Pmmn Ag₃Sn(100)/P-3m1 SrZn₂As₂(0001) by ML-r2SCAN+rVV10 with HSE06 band edges (remark: this method failed a lab check) → electron barrier height 0.76 eV